ML estimates for known or invented materials

CoAl2TiO6 (No. 146) was studied in ML-r²SCAN+U, where its G equals 108 GPa.

Within ML-r²SCAN+rVV10 with HSE06 band edges, Fm-3m NaCl(110) on Pnnm FeAs2(101) is found to have a hole barrier from the film into the substrate of -3.34 eV.